# Approximate values from a learned model for materials that may not exist (not calculations)

Formula; Space group; Case; Functional; Remark; Result
BL AlITe3; -; -; ML-r2SCAN+rVV10; this method failed a lab check; work of adhesion 0.238 J/m2
HgZnSe2; Cm; Se-on-Zn antisite (Se_Zn); ML-DD-RSH-CAM; further charges may be stable; (0/-) level relative to the valence band maximum 1.20 eV